Estimates from a network trained on simulations for materials that may not exist.

Calculations on rhombohedral CsHoS2 (cesium holmium sulfide) (space group R-3m, no. 166) with ML-r²SCAN+rVV10 (remark: 4f levels left out) yield a predicted energy gap of 2.41 eV.

Calculations on CuInCr4Te8 (space group F-43m) with ML-DFT (r2SCAN) yield a G of 25.7 GPa.

Calculations on the Zn_i defect in rhombohedral ZnAl10O16 (zinc aluminum oxide) (space group R3m, no. 160) (in the growth that favours it most) with ML-r²SCAN with HSE06 band edges (remark: further charges may be stable) yield a defect formation energy at mid-gap of 1.26 eV.

Calculations on tetragonal AgAl2Ba4Rb5Te10 (space group P-42_1m, no. 113) with ML-r²SCAN+rVV10 yield a hole effective mass of 1.62 mₑ.

With ML-DFT (r2SCAN), we obtain for the (10-1) face of monoclinic Ag2Au7Al3O6 (silver gold aluminum oxide) (space group C2/m, no. 12) a specific surface energy of 0.98 J/m^2.

With ML-DFT (r2SCAN), we obtain for trigonal NiScS2 (nickel scandium sulfide) (space group P3m1, no. 156) a bulk elastic modulus of 96 GPa.

With an ML model of a learned potential, we obtain for melt-quenched amorphous Ga–Ge–Si–Te (13 at.% Ga, 50 at.% Ge, 5 at.% Si and 32 at.% Te) a volumetric mass density of 5.03 g/cc.

With ML-DFT (r2SCAN), we obtain for the Y–La antisite pair in rhombohedral La3YO6 (lanthanum yttrium oxide) (space group R-3, no. 148) (charge: 0) an energy required to interchange two atoms on nearby lattice sites of 0.09 eV.